Surrogate-model predictions

compound  method  remark  interfacial work of separation [J/m^2]
P63/mmc Ti2AlC(0001) on Fm-3m BaF2(111)  ML-estimated r²SCAN+rVV10  this method failed a lab check: work of separation  1.17
ZnGa2O4 (100) [Fd-3m] covered by TiAl (001) [P4/mmm]  ML-estimated r²SCAN+rVV10  this method failed a lab check: work of separation  4.3
FePt (001) [P4/mmm] covered by VIr3 (111) [Pm-3m]  ML-estimated r²SCAN+rVV10  -  5.22
NbIr (101) [P4/mmm] covered by W5Si3 (110) [I4/mcm]  ML-estimated r²SCAN+rVV10  -  4.68
MoS2 (0001) [R3m] covered by CoSi2 (111) [Fm-3m]  ML-estimated r²SCAN+rVV10  this method failed a lab check: work of separation  0.37
TiGe2 (010) [Fddd] covered by Ta6S (001) [C2/c]  ML-estimated r²SCAN+rVV10  -  3.99
InS (010) [Pnnm] covered by CdTe (110) [F-43m]  ML-estimated r²SCAN+rVV10  -  0.48
ZrSi2 (001) [Cmcm] covered by Os (10-10) [P63/mmc]  ML-estimated r²SCAN+rVV10  -  4.43
P63/mmc Ti2AlN(0001) on Fm-3m ZrO2(111)  ML-estimated r²SCAN+rVV10  this method failed a lab check: work of separation  2.46
CuBr (110) [F-43m] covered by CsPbBr3 (100) [Pm-3m]  ML-estimated r²SCAN+rVV10  -  0.31
Pt (100) [Fm-3m] covered by Zr5Al3C (10-10) [P63/mcm]  ML-estimated r²SCAN+rVV10  -  5.93
TiAl-terminated Ti3AlC (001) (antiperovskite type) with a Pt (001) overlayer  ML-estimated r²SCAN+rVV10  this method has passed no lab check, and failed one on pairs that react  5.28
BaHCl (101) [P4/nmm] covered by CuS2 (110) [Pa-3]  ML-estimated r²SCAN+rVV10  this method failed a lab check: work of separation  0.62
ZrC (110) (rock salt type) with a Be (0001) overlayer  ML-estimated r²SCAN+rVV10  this method has passed no lab check, and failed one on pairs that react  3.93
WP2 (021) [Cmc21] covered by CuS (0001) [P63/mmc]  ML-estimated r²SCAN+rVV10  -  1.35
AuI (001) [P42/ncm] covered by Sc3InN (110) [Pm-3m]  ML-estimated r²SCAN+rVV10  this method failed a lab check: work of separation  1.85